Learned estimates of DFT results for materials that may not exist (not simulated directly).

ML-r2SCAN run on Li3TlPd2F8 in Pm-3m, No. 221 (remark: without LO-TO splitting) finished: highest optical phonon frequency at Γ = 516 cm⁻¹
ML-r2SCAN run on BaAl10O16 in R3m, No. 160 (remark: without LO-TO splitting) finished: highest optical phonon frequency at Γ = 916 cm⁻¹
ML-r2SCAN+rVV10 run on KLaSnS4 in Fmmm, No. 69 (remark: without LO-TO splitting) finished: highest optical phonon frequency at Γ = 380 cm⁻¹
ML-r2SCAN+U run on Hf4Sc5P2O14 in P4/nmm, No. 129 (remark: without LO-TO splitting) finished: highest optical phonon frequency at Γ = 835 cm⁻¹
ML-r2SCAN run on SiSn3O8 in Immm, No. 71 (remark: without LO-TO splitting) finished: highest optical phonon frequency at Γ = 828 cm⁻¹
ML-r2SCAN+U run on AuPdPO4 in Cc, No. 9 (remark: without LO-TO splitting) finished: highest optical phonon frequency at Γ = 1085 cm⁻¹
ML-r2SCAN+U run on Mo2OBr2 in C2/m, No. 12 (remark: without LO-TO splitting) finished: highest optical phonon frequency at Γ = 666 cm⁻¹
ML-r2SCAN run on Ba2Sn3O8 in P63mc (remark: without LO-TO splitting) finished: highest optical phonon frequency at Γ = 638 cm⁻¹
ML-r2SCAN run on NaTbMg2CoH11 in P1, No. 1 (remark: without LO-TO splitting) finished: highest optical phonon frequency at Γ = 1905 cm⁻¹
ML-r2SCAN+rVV10 run on BaSe2 in I4/mcm, No. 140 (remark: without LO-TO splitting) finished: highest optical phonon frequency at Γ = 258 cm⁻¹
ML-r2SCAN run on Ba2Ag8S7 in Pmn2_1, No. 31 (remark: without LO-TO splitting) finished: highest optical phonon frequency at Γ = 346 cm⁻¹
ML-r2SCAN run on PrInO3 in P2_1/c, No. 14 (remark: without LO-TO splitting) finished: highest optical phonon frequency at Γ = 621 cm⁻¹
ML-r2SCAN run on LiAl2Ti2AsO10 in P1, No. 1 (remark: without LO-TO splitting) finished: highest optical phonon frequency at Γ = 867 cm⁻¹
ML-r2SCAN+rVV10 run on NaAgTe in Pnma, No. 62 (remark: without LO-TO splitting) finished: highest optical phonon frequency at Γ = 167 cm⁻¹
ML-r2SCAN run on BaDyAuSe3 in Pnma, No. 62 (remark: without LO-TO splitting) finished: highest optical phonon frequency at Γ = 186 cm⁻¹
ML-r2SCAN run on Ba(PF6)2 in P1 (remark: without LO-TO splitting) finished: highest optical phonon frequency at Γ = 916 cm⁻¹
ML-r2SCAN+U run on Hf6Ti2CuSi3O27 in Cc, No. 9 (remark: without LO-TO splitting) finished: highest optical phonon frequency at Γ = 1102 cm⁻¹
ML-r2SCAN+rVV10 run on Rb3CaSc3I12Cl2 in C2/c, No. 15 (remark: without LO-TO splitting) finished: highest optical phonon frequency at Γ = 299 cm⁻¹
ML-r2SCAN+rVV10 run on Hf2(O2)F6 in Cmmm, No. 65 (remark: without LO-TO splitting) finished: highest optical phonon frequency at Γ = 1177 cm⁻¹
ML-r2SCAN run on BaZn2Se3 in Immm, No. 71 (remark: without LO-TO splitting) finished: highest optical phonon frequency at Γ = 232 cm⁻¹
ML-r2SCAN+U run on TiCF7 in P2, No. 3 (remark: without LO-TO splitting) finished: highest optical phonon frequency at Γ = 1435 cm⁻¹
ML-r2SCAN run on SrGeF6 in P-4, No. 81 (remark: without LO-TO splitting) finished: highest optical phonon frequency at Γ = 641 cm⁻¹
ML-r2SCAN run on In2CO5 in Pnma, No. 62 (remark: without LO-TO splitting) finished: highest optical phonon frequency at Γ = 1450 cm⁻¹
ML-r2SCAN+rVV10 run on Ra7La3O2 in I4/mmm, No. 139 (remark: without LO-TO splitting) finished: highest optical phonon frequency at Γ = 229 cm⁻¹
ML-r2SCAN+rVV10 run on BaLaLiS3 in Pnma, No. 62 (remark: without LO-TO splitting) finished: highest optical phonon frequency at Γ = 392 cm⁻¹
ML-r2SCAN run on cubic perovskite CsMgF3 (remark: without LO-TO splitting) finished: highest optical phonon frequency at Γ = 354 cm⁻¹
ML-r2SCAN+U run on CrReO4 in C2/m, No. 12 (remark: without LO-TO splitting) finished: highest optical phonon frequency at Γ = 820 cm⁻¹
ML-r2SCAN run on MgBeO2 in Cm, No. 8 (remark: without LO-TO splitting) finished: highest optical phonon frequency at Γ = 827 cm⁻¹
ML-r2SCAN+U run on Bi2Mn2O7 in Fd-3m, No. 227 (remark: without LO-TO splitting) finished: highest optical phonon frequency at Γ = 666 cm⁻¹
ML-r2SCAN+rVV10 run on Hg3Zr2Se7 in I4/mmm, No. 139 (remark: without LO-TO splitting) finished: highest optical phonon frequency at Γ = 233 cm⁻¹
ML-r2SCAN run on Ba7Hf(BO3)6 in R3m, No. 160 (remark: without LO-TO splitting) finished: highest optical phonon frequency at Γ = 1320 cm⁻¹
ML-r2SCAN0 run on Sr3Fe4O9 in P-1, No. 2 (remark: without LO-TO splitting) finished: highest optical phonon frequency at Γ = 763 cm⁻¹